Machine-learning estimates, not calculations

Within ML-predicted HSE06, the Ag_Hf-Sc_Hf complex in monoclinic HfO2 (remark: shallow levels aren't counted) is found to have a -3/-4 level, VBM-referenced of 2.34 eV.
Within estimated HSE06, an O_i interstitial beside an As atom occupying an In site in bixbyite In2O3 is found to have a neutral binding energy of 1.89 eV.
Ag substituting for Zr next to C replacing a Zr atom in baddeleyite (ZrO2) was studied in ML-estimated HSE06, where its binding energy for Ag_Zr(-3) + C_Zr(-2) → Ag_Zr–C_Zr(-5) equals -0.14 eV.
Within estimated HSE06, the nearest-neighbour pair of I occupying one O site and interstitial Li in α-quartz SiO2 (remark: shallow levels aren't counted) is found to have a (+2/+1) level measured from the valence band maximum of 4.66 eV.